{"formula": "CrVO4-type InVO4(011) covered by trigonal CaMg2Bi2(0001)", "xc": "ML-r²SCAN+rVV10", "remark": "this method failed a lab check", "work of separation [J/m2]": 1.3}
{"formula": "BaHf0.5Sn0.5O3/LaInO3 heterostructure (substrate: YInO3(001))", "xc": "an ML model of a dielectric-dependent hybrid + spin-orbit coupling", "remark": "this method failed a lab check", "valence-band offset (BaHf0.5Sn0.5O3 minus LaInO3) [eV]": -0.7}
{"formula": "monoclinic Al2GaAs3", "sg": "Cc", "case": "Mg_Al", "xc": "ML-HSE", "remark": "further charges may be stable", "acceptor ionization energy (0/-1) [eV]": 0.0}
{"formula": "orthorhombic ZnMgAs2(100) surface", "sg": "P212121", "case": "from the bulk band edges", "xc": "ML-HSE", "ionization energy [eV]": 5.0}
{"formula": "orthorhombic InBCl4(001) surface", "sg": "Pnma", "case": "from the bulk band edges", "xc": "ML-HSE", "ionization energy [eV]": 7.6}
{"formula": "W3Si on amorphous HfO2", "xc": "ML-r²SCAN", "remark": "a learned potential made the glass; this method failed a lab check", "metal gate effective work function [eV]": 4.0}
{"formula": "orthorhombic ReMo8Al6N18(100) surface", "sg": "Amm2", "xc": "ML-r²SCAN", "surface energy [J/m2]": 2.6}
{"formula": "monoclinic VNbTh2N6", "sg": "Pm", "xc": "ML-HSE", "ε_inf": 9}
{"formula": "orthorhombic MoCa2SrP4", "sg": "Pmn21", "xc": "ML-r²SCAN", "effective mass of electrons [mₑ]": 1.6}
{"formula": "tetragonal TlY5Si2(213) surface", "sg": "I4/mcm", "xc": "ML-r²SCAN", "surface energy [J/m2]": 1.2}
{"formula": "orthorhombic AgCaSb", "sg": "Pnma", "case": "Sn_Sb", "xc": "ML-HSE", "remark": "further charges may be stable", "acceptor ionization energy (0/-1) [eV]": 0.0}
{"formula": "monoclinic Hf10C7", "sg": "C2/m", "xc": "ML-r²SCAN+rVV10", "shear modulus [GPa]": 128}
{"formula": "orthorhombic SrSO4(101) surface", "sg": "Pnma", "case": "from the bulk band edges", "xc": "ML-r²SCAN", "ionization energy [eV]": 6.2}
{"formula": "amorphous SiZrTaON (22.7 at.% Si, 8.6 at.% Zr, 6 at.% Ta, 33.3 at.% O and 29.5 at.% N)", "xc": "ML-r²SCAN+rVV10", "remark": "a learned potential made the glass", "density [g cm⁻³]": 4.6}
{"formula": "TiN(001) on CaMoO4(001) (scheelite structure)", "xc": "ML-r²SCAN+rVV10", "remark": "this method failed a lab check", "work of separation [J/m2]": 0.9}
{"formula": "monoclinic Au5Si2Bi7", "sg": "C2", "xc": "ML-r²SCAN+rVV10", "formation energy per atom [eV per atom]": 0.1}
{"formula": "cubic Al3Sc3C", "sg": "Fd-3m", "case": "Va_C[0], carbon-rich environment", "xc": "ML-r²SCAN", "formation energy [eV]": 1.5}
{"formula": "trigonal In3Zr2Te2H13", "sg": "P-3c1", "xc": "ML-r²SCAN", "effective mass of electrons [mₑ]": 0.8}
{"formula": "orthorhombic GaY4GeN(010) surface", "sg": "Cmcm", "xc": "ML-r²SCAN", "surface energy [J/m2]": 0.9}
{"formula": "NbCo2 on an InAs(100) substrate", "xc": "ML-r²SCAN", "interfacial energy [J/m2]": 1.0}
{"formula": "Li2CaI4", "sg": "C2/m", "case": "(010) surface", "xc": "ML-r²SCAN", "ionization energy [eV]": 6.7}
{"formula": "Rb2PtBr6", "sg": "Fm-3m", "case": "(211) surface, from the bulk band edges", "xc": "ML-r²SCAN+rVV10", "ionization energy [eV]": 6.7}
{"formula": "tetragonal ZnGeAs2", "sg": "I-42d", "case": "Va_As", "xc": "ML-DD-RSH-CAM", "remark": "further charges may be stable", "charge-state transition level (+1/0) referenced to the VBM [eV]": 0.3}
{"formula": "triclinic LaLi3SrSb2Se6S", "sg": "P1", "xc": "ML-r²SCAN+rVV10", "effective mass of a hole (m*_h) [mₑ]": 0.6}
{"formula": "β-Ga2O3/β-Al1.5In0.5O3 on β-Al1.5Ga0.5O3(−201)", "xc": "an ML model of a dielectric-dependent hybrid + spin-orbit coupling", "remark": "this method failed a lab check", "valence-band offset (β-Ga2O3 minus β-Al1.5In0.5O3) [eV]": 0.0}
{"formula": "cubic Cs2SiF6", "sg": "Fm-3m", "xc": "ML-r²SCAN+rVV10", "shear modulus [GPa]": 8}
{"formula": "tetragonal Mo2PdLa", "sg": "P4/mmm", "xc": "ML-r²SCAN", "formation energy per atom [eV per atom]": 0.0}
{"formula": "rhombohedral TiLaO3(3-1-21) surface", "sg": "R-3", "case": "from the bulk band edges", "xc": "ML-r²SCAN+U", "ionization energy [eV]": 3.1}
{"formula": "tetragonal Ga2Pd5Mg", "sg": "I4/mmm", "case": "paired Mg-on-Pd and Pd-on-Mg antisites, charge: 0", "xc": "ML-r²SCAN", "E_f (close antisite pair) [eV]": 0.8}
{"formula": "orthorhombic MoHf3(001) surface", "sg": "Immm", "xc": "ML-r²SCAN", "surface energy [J/m2]": 1.9}
{"formula": "Cu", "sg": "Fm-3m", "case": "dilute Se solute", "xc": "ML-r²SCAN", "solution enthalpy referenced to the pure solute element [eV]": 0.7}
{"formula": "amorphous Si87Ni13 oxide", "xc": "ML-r²SCAN+rVV10", "remark": "a learned potential made the glass", "Young's modulus [GPa]": 67}